Predictions of a model fitted to DFT for possibly hypothetical materials (not calculations)

We ran ML-r2SCAN+rVV10 on amorphous (SiO₂)₀.₈₃₃(K₂O)₀.₁₁₁(HfO₂)₀.₀₅₆ (remark: a learned potential made the glass) and found that its modulus of elasticity in tension is 50 GPa.
We ran ML-HSE06 on amorphous Ge₁₁Sb₁₇Se₇₂ (at.%) (remark: a learned potential made the glass) and found that its predicted band gap (tail states excluded) is 1.9 eV.
We ran ML-r2SCAN+rVV10 on Cs₃AuI₂ (No. 164) and found that its hole mass is 3 m_e.
We ran ML-HSE06 + spin-orbit coupling on GaAs/Al0.5Ga0.5As0.9375P0.0625 on AlAs(001) (remark: this method failed a lab check) and found that its barrier height for holes going from the first layer to the second layer is 0.3 eV.